# Values estimated by a neural network for real and hypothetical materials

Compound; Symmetry; Case; Method; Remark; Result
WNbCH; P3m1; -; ML-DFT-r2SCAN; -; shear modulus μ 153 GPa
Cu3PtGa3Si; R3, rhombohedral; (01-12) slab; ML-DFT-r2SCAN; -; surface energy 0.96 J/m^2
ZrMnRu2; P4/mmm, tetragonal; -; ML-DFT-r2SCAN; -; estimated VBM–CBM gap 0.00 eV
Y2O3-SiO2-Ta2O5 glass (40.6 mol% Y2O3 and 15.6 mol% Ta2O5, balance SiO2); -; -; ML-DFT-HSE06; a learned potential made the glass; estimated electronic gap counting tail states 5.22 eV